Surrogate-model predictions

When an I$_\text{O}$-La$_\text{Hf}$ pair in polar orthorhombic HfO$_2$ (#29) is calculated with surrogate HSE (remark: shallow levels aren't counted), the transition level above valence band (+2/0) is 1.23 eV.
We ran estimated HSE on a Hf$_\text{Ga}$-Sn$_\text{Ga}$ pair in wurtzite GaN (#186) (remark: shallow levels aren't counted) and found that its transition level above valence band (+1/0) is 3.17 eV.
We ran estimated HSE on a C$_\text{O}$-F$_\text{i}$ pair in B4 ZnO (remark: shallow levels aren't counted) and found that its transition level above valence band (+5/+3) is 0.27 eV.
We ran ML-estimated HSE on a B$_\text{In}$-Ti$_\text{In}$ pair in cubic In$_2$O$_3$ (remark: shallow levels aren't counted) and found that its transition level above valence band (+2/+1) is 0.48 eV.